| formula | symmetry | system | functional | remark | M_tot(with vacancy) − M_tot(pristine) [Bohr magnetons] |
|---|---|---|---|---|---|
| CeCs2S2Cl2 | I4/mmm | neutral vacant chlorine site | ML-r²SCAN+rVV10 | - | 0.914 |
| Zn4Al14Mn4TiBa3 | Immm | neutral vacant barium site | ML-r2SCAN meta-GGA | - | 0.020 |
| Re2Cu6Nb2Te6S | P-62m | neutral vacant tellurium site | ML-r²SCAN+rVV10 | - | -0.001 |
| InZrY2N | P4/mmm | neutral vacant nitrogen site | ML-r2SCAN meta-GGA | - | 0.003 |
| Ca7Ag18B3P2Rh2 | Fm-3m | neutral vacant calcium site | ML-r2SCAN meta-GGA | - | 0.002 |
| SnAg2TeSe2 | Imm2 | neutral vacant silver site | ML-r²SCAN+rVV10 | - | 0.000 |
| Bi8Tl8O27 | P-4m2 | neutral vacant oxygen site | ML-r2SCAN meta-GGA | - | 0.002 |
| X1-Lu2SiO5 | - | neutral vacant oxygen site | ML-r2SCAN meta-GGA | - | 0.000 |
| Ba6SbO16As3 | R3m | neutral vacant oxygen site | ML-r2SCAN meta-GGA | - | -0.004 |
| ScPd2Cu | I4/mmm | neutral Cu vacancy | ML-r2SCAN meta-GGA | - | 0.000 |
| PdBaSb | P-6m2 | neutral vacant barium site | ML-r2SCAN meta-GGA | - | 0.001 |
| TaLa3O7 | C2221 | neutral vacant oxygen site | ML-r2SCAN meta-GGA | - | 0.002 |
| CaFe4As2O24Se4 | P-1 | neutral vacant oxygen site | ML-r²SCAN+rVV10 | - | 0.006 |
| W2YN4 | Pnnm | neutral vacant nitrogen site | ML-r2SCAN meta-GGA | - | 0.002 |
| In4Pt3K | Pnma | neutral vacant potassium site | ML-r2SCAN meta-GGA | - | -0.001 |
| Sr4Sb2Te | I-42d | neutral vacant strontium site | ML-r2SCAN meta-GGA | - | 0.010 |
| VAgK2Te4 | Fddd | neutral vacant silver site | ML-r²SCAN+rVV10 | - | 0.000 |
| Sr20Ag33 | Immm | neutral Ag vacancy | ML-r²SCAN+rVV10 | - | 0.003 |
| ordered ZnTe0.75Se0.25 | Pmn21 | neutral vacant zinc site | ML-r2SCAN meta-GGA | - | 0.001 |
| Ru7O6B28 | P6/m | neutral vacant oxygen site | ML-r2SCAN meta-GGA | - | -0.002 |
| NdRbTeSe | R3m | neutral vacant selenium site | ML-r²SCAN+rVV10 | 4f moments left out | 0.014 |
| BiSr2NaS | P63/mmc | neutral vacant sulfur site | ML-r2SCAN meta-GGA | - | 0.002 |
| Au9Pt10GaSc2 | Fm-3m | neutral vacant gallium site | ML-r2SCAN meta-GGA | - | 0.000 |
| Al7Bi4TlS18 | Pm | neutral vacant sulfur site | ML-r2SCAN meta-GGA | - | -0.001 |
| NbHf7N8 | Fm-3m | neutral vacant nitrogen site | ML-r2SCAN meta-GGA | - | -0.001 |
| Al4Fe3Cu | P4/mmm | neutral vacant copper site | ML-r2SCAN meta-GGA | - | 0.032 |
| HoZrN2 | R-3m | neutral N vacancy | ML-r2SCAN meta-GGA | 4f moments left out | 0.002 |
| Cs3CdSe3 | C2/m | neutral Se vacancy | ML-r²SCAN+rVV10 | - | -0.002 |
| Li2Te | Cmcm | neutral vacant lithium site | ML-r²SCAN+rVV10 | - | 0.295 |
| ZnCaSe2 | Pnma | neutral Se vacancy | ML-HSE06+D3 | - | 0.000 |
| ZrPbTl2Se4 | C2/c | neutral vacant selenium site | ML-r²SCAN+rVV10 | - | -0.001 |
| Cu3PtY4 | Pmm2 | neutral vacant yttrium site | ML-r2SCAN meta-GGA | - | -0.001 |